Machine-learning estimates, not calculations

Calculations on P-3m1 HfS2(0001)/R-3m Ba2PCl(01-12) with ML-estimated r2SCAN+rVV10 yield a work of separation of 0.56 J/m².

Calculations on Pnnm FeAs2(101) on Pm-3m BaZrO3(100) with ML-estimated r2SCAN+rVV10 yield a work of separation of 1.22 J/m².